Rough figures, taken from calculations and perturbed at random

[approximate hybrid DFT (HSE06)] monoclinic HfO2, O–Nb complex (O_i–Nb_Hf): (-/2-) charge transition level above the VBM = 4.22 eV